Estimates, from a fitted model

For each compound: ML-estimated a-axis lattice constant [Å]; ML-estimated volume per atom [Å³]; ML-estimated Debye temperature [K]; ML-estimated melting point [K]
O6P6Y (P6/mmm, hexagonal), 8.27, 16.98, 390, 1023
Al3Hf0.61Sc0.39 (Pm-3m, cubic), 4.092, 17.23, 500, 1782
Ca5MnGe9Pb9O33 (P-6, hexagonal), 10.01, 15.35, 290, 1341
CdK2Br4 (P31c, trigonal), 7.58, 34.4, 140, 752
W3Gd2Ba6O18 (R-3m, rhombohedral), 6.41, 15.07, 330, 2092
NiH4NF3 (Pm-3m), 5.052, 8.29, 460, 675
FeS0.54Se0.46 (P4/nmm), 3.741, 18.11, 230, 1264
Be2GaCuS4 (I-4), 5.154, 16.36, 470, 1666
Sn8Zn7Se9 (Fm-3m, cubic), 5.417, 24.1, 210, 927
CuBAsO5 (P3121, trigonal), 6.265, 10.87, 480, 1218
Co6Tm7Ge23 (P-3m1, trigonal), 5.281, 17.45, 320, 1246
Cu12Gd2As7 (P-6, hexagonal), 10.28, 15.39, 260, 1241
AgO3 (I4/mcm, tetragonal), 6.46, 13.23, 250, 540
TbTeF (P4/nmm, tetragonal), 4.118, 21.6, 250, 1689
KCaF3 (Pm-3m), 4.432, 16.84, 420, 1412
Ge0.3Sn0.7Bi2Te4 (R-3m), 4.309, 32.2, 150, 832